These notes report only estimates from a machine-learned model of what the named methods would give, not calculations or measurements. Some random noise has been added.

Checked the ML-HSE06 neutral-state binding energy for anatase TiO2 with the Co_Ti substitutional defect sitting right next to Mn substituting for Ti and got 0.7 eV.
For the H_S substitutional defect and the Au_Mo substitutional defect side by side in monolayer MoS2, ML-HSE06 gives the defect-pair binding energy (all species neutral, positive for attraction) as 1.5 eV.
Going by ML-HSE06, the pair stabilization energy (energy saved by combining two neutral defects into a neutral complex) for the first-neighbour pair formed by the S monovacancy and Mo substituting for Zn in ZnS (F-43m) should be about 1.3 eV.
In this work, the defect-defect binding energy for a defect pair in bixbyite Sc2O3 with the Au_i defect next to Sc at an interstitial site (remark: all defects neutral) at the ML-HSE06 level is 2.8 eV.
The ML-HSE06 functional places the binding energy (energy released when two neutral defects form a neutral pair) for interstitial Zr with the Zr_Hf substitutional defect as its nearest neighbour in HfSiO4 at about 1.25 eV.
According to ML-HSE06, the defect binding energy (pair and separate parts all uncharged, positive means bound) for the nearest-neighbour configuration of interstitial Cu and the Au_i defect in hafnon, HfSiO4 equals 3.2 eV.
This section concerns the nearest-neighbour configuration of H occupying one N site and one Ba atom in place of a host Si atom in Si3N4 (P63/m) (remark: all defects neutral), whose defect-pair binding energy in ML-HSE06 is about 4.1 eV.
The ML-HSE06 data give the binding energy (energy released when two neutral defects form a neutral pair) for monoclinic ZrO2 with the La-on-Zr substitution sitting right next to an extra Zn atom between lattice sites as 4.41 eV.
Result for the 1NN complex of one Si atom in place of a host Te atom with substitutional S on the Te site in zinc-blende CdTe, ML-HSE06 level, pair dissociation energy (energy needed to split the neutral pair into isolated neutral defects): 0.5 eV.
Entry for C occupying one O site directly beside the Mn-on-Ti substitution in tetragonal SrTiO3: ML-HSE06 neutral-pair binding energy (positive when the pair is more stable than its separate neutral parts) = 2.80 eV.
In the case of a pair of adjacent defects in quartz-type GeO2 comprising C substituting for Ge and the Si-on-O substitution, the neutral complex binding energy from ML-HSE06 is about 2.61 eV.
In this work, the neutral-pair binding energy for the 1NN complex of Cr at an interstitial site with a single La atom replacing W in WS2 (P63/mmc) at the ML-HSE06 level is about 2.1 eV.
For the pair binding energy (neutral charge states, negative if unbound) of the Br-on-O substitution with Cu at a site normally held by Be as its nearest neighbour in wurtzite BeO, ML-HSE06 yields 6.0 eV.
In the case of a single F interstitial immediately neighbouring Fe occupying one Hf site in HfZrO4 (Pc), the pair dissociation energy (energy needed to split the neutral pair into isolated neutral defects) from ML-HSE06 is 1.3 eV.
The pair stabilization energy (energy saved by combining two neutral defects into a neutral complex) obtained with ML-HSE06 for 4H-SiC with the Hf_i defect sitting right next to Sn on the Si sublattice is about 0.76 eV.
The predicted neutral binding energy (referenced to the two isolated neutral defects, positive if pairing is favoured) for the As-on-S substitution adjacent to a single B atom replacing W in bulk 2H-WS2, using ML-HSE06, is about 0.65 eV.
